Surrogate-model predictions

Formula & Space group & Case & Functional & Result \\
\hline
wurtzite beryllia & - & complex formed by nitrogen substituting for oxygen and hydrogen at an interstitial site & surrogate HSE06 & E_bind (positive = bound) for n-type limit, EF = Ec -0.65 eV \\
HfZrO4 & Pc & Na on Hf's site next to interstitial Mn, an ordered alloy & ML-HSE06 & E_bind (positive = bound) for Na(Hf)⁻³ + Mnᵢ⁺² → (Na(Hf)–Mnᵢ)⁻¹ 1.94 eV \\
zinc-blende GaAs & F-43m & P on As's site next to interstitial Li & ML-predicted HSE06 & E_bind (positive = bound) for EF = Ev + Eg/2 -0.07 eV \\
baddeleyite (zirconium oxide) & - & complex formed by arsenic substituting for oxygen and indium substituting for zirconium & estimated HSE06 & E_bind (positive = bound) for As(O)⁺⁷ + In(Zr)⁻¹ → (As(O)–In(Zr))⁺⁶ 1.96 eV \\
beta-gallia & C2/m & complex formed by a gallium antisite on the oxygen site and tin substituting for gallium & surrogate HSE06 & E_bind (positive = bound) for Ga(O)⁻¹ + Sn(Ga)⁺¹ → (Ga(O)–Sn(Ga))⁰ 0.91 eV \\
zinc-blende InP & F-43m & Ga on P's site next to interstitial Na & ML-estimated HSE06 & E_bind (positive = bound) for Ga(P)⁰ + Naᵢ⁺¹ → (Ga(P)–Naᵢ)⁺¹ 0.28 eV \\
zinc-blende ZnS & F4̄3m & complex formed by potassium substituting for zinc and hydrogen at an interstitial site & ML-predicted HSE06 & E_bind (positive = bound) for K(Zn)⁻¹ + Hᵢ⁻¹ → (K(Zn)–Hᵢ)⁻² -0.25 eV \\
diamond cubic Si & Fd-3m & P on Si's site next to interstitial Na & ML-estimated HSE06 & E_bind (positive = bound) for p-type limit, EF = Ev -0.54 eV \\
hexagonal lanthanum(III) oxide & - & complex formed by boron substituting for lanthanum and hydrogen at an interstitial site & ML-estimated HSE06 & E_bind (positive = bound) for neutral pair from neutral constituents 1.42 eV \\
alpha-quartz silicon dioxide & P3₂21 & complex formed by lithium substituting for silicon and hydrogen at an interstitial site & ML-HSE06 & E_bind (positive = bound) for n-type limit, EF = Ec -0.92 eV \\
aluminum arsenide & - & complex formed by strontium substituting for aluminum and fluorine at an interstitial site & surrogate HSE06 & E_bind (positive = bound) for Sr(Al)⁰ + Fᵢ⁻¹ → (Sr(Al)–Fᵢ)⁻¹ 0.71 eV \\
magnesia & - & complex formed by gallium substituting for magnesium and nickel substituting for magnesium & ML-predicted HSE06 & E_bind (positive = bound) for neutral pair from neutral constituents 1.18 eV \\